# Output of a DFT surrogate for real and hypothetical materials

Ag2ZnI4 in Pmn21; ML-r2SCAN+rVV10; mean electron effective mass: 0.258 electron masses